Estimated by a model fitted to DFT

monoclinic ZrO2, O interstitial beside C substituting for O
functional: ML-estimated HSE06
remark: shallow levels aren't counted
energy of the 0/-2 transition below the conduction band bottom: 1.48 eV

AlAs (space group F-43m), N(As) diffusing via V(As), q = +1, zinc-blende
functional: ML-predicted r2SCAN
migration barrier: 2.63 eV

zinc-blende GaAs, O on interstitial sites carrying total charge -2
functional: ML-HSE06
migration barrier: 1.86 eV

4H-SiC (space group P63mc), Sb_Si-Se_C complex
functional: ML-HSE06
remark: shallow levels aren't counted
charge transition level (+3/+2) below the conduction band minimum: 1.55 eV

crystalline InGaZnO4, with Ga and Zn ordered in rows, Cd substituting for Zn in the first coordination shell of the Li-on-Zn substitution
functional: surrogate HSE06
pair binding energy (Cd_Zn(+1) + Li_Zn(0) → Cd_Zn–Li_Zn(+1)): 0.2 eV

HfZrO4, +3 state of interstitial Mn atoms, ordered ferroelectric
functional: estimated r2SCAN
migration barrier: 2.18 eV

diamond, B_C-H_i pair
functional: ML-predicted HSE06
binding energy at E_F = the valence band's top: 2.07 eV

alpha-quartz SiO2, As on O's site next to interstitial Cu
functional: ML-estimated HSE06
stabilization energy of the pair in As_O(+1) + Cu_i(+2) → As_O–Cu_i(+3): -0.75 eV

Si (space group Fd-3m), interstitial Nb diffusion, diamond-cubic, charge -1
functional: ML-r2SCAN
long-range migration barrier: 2.01 eV

rock-salt ZrN, Te on the Zr site paired with a Zr vacancy
functional: ML-estimated r2SCAN
migration barrier: 3.62 eV

fluorite CaF2, Cd at a site normally held by Ca and Be occupying one Ca site on neighbouring sites
functional: ML-estimated HSE06
remark: shallow levels aren't counted
transition level below conduction band (+1/0): 8.03 eV

HfO2 (space group Pca21), nearest-neighbour pair of the Lu_Hf substitutional defect and Se substituting for O
functional: estimated HSE06
remark: shallow levels aren't counted
transition level above valence band (+1/-1): 2.02 eV

rutile TiO2 (space group P42/mnm), Mn on Ti's site next to Mn on Ti's site
functional: ML-HSE06
neutral-state association energy: 0.3 eV

cubic yttrium sesquioxide, interstitial vanadium atom paired with a Si atom occupying an Y lattice site
functional: ML-estimated DFT-HSE06
complex binding energy for Si_Y^{+} + vanadium_i^{3+} -> (Si_Y–vanadium_i)^{4+} (energy cost of separating the pair): 0.59 eV

wurtzite AlN (space group P63mc), Ag_Al-V_N complex
functional: ML-estimated HSE06
binding energy of the neutral pair: 5.87 eV

wurtzite ZnO, B substituting for Zn paired with substitutional N on the O sublattice
functional: ML-HSE06
remark: shallow levels aren't counted
ε(+4/+3) − E_V: 0.41 eV

GaSb-I, substitutional In on the Ga sublattice paired with interstitial N
functional: ML-predicted HSE06
binding energy (positive if they attract) (In_Ga(0) + N_i(+1) → In_Ga–N_i(+1)): 0.07 eV

zinc-blende ZnSe (space group F-43m), Si_Zn-H_i pair
functional: ML-estimated HSE06
remark: shallow levels aren't counted
transition level above valence band (+3/+1): 0.6 eV

zinc-blende CdTe, nearest-neighbor pair of P at a Cd site and Nb at a Cd site
functional: ML-HSE06
energy released by the reaction Nb_Cd(+1) + P_Cd(-1) → Nb_Cd–P_Cd(0): 0.5 eV

zinc-blende ZnS (space group F-43m), O_S substitutional defect with the Nb-on-Zn substitution as its nearest neighbour
functional: surrogate HSE06
binding energy of the pair in charge state +1: 0.27 eV

CuAu-type InGaAs2, Fe on Ga's site next to a vacancy of In, an ordered alloy
functional: estimated HSE06
stabilization energy of the pair in Fe_Ga(0) + v_In(-1) → Fe_Ga–v_In(-1): 0.25 eV

hexagonal La2O3, substitutional Al on the La site immediately neighbouring the C-on-La substitution
functional: ML-HSE06
energy gain upon Al_La(-1) + C_La(-5) → Al_La–C_La(-6): 0.16 eV

wurtzite GaN, V_Ga defect next to the Cl interstitial
functional: estimated HSE06
binding energy (positive if they attract) (v_Ga(-1) + Cl_i(+1) → v_Ga–Cl_i(0)): 3.55 eV

rutile SnO2, Y on Sn's site next to Zr on Sn's site
functional: estimated HSE06
stabilization energy of the pair in Y_Sn(0) + Zr_Sn(0) → Y_Sn–Zr_Sn(0): 0.37 eV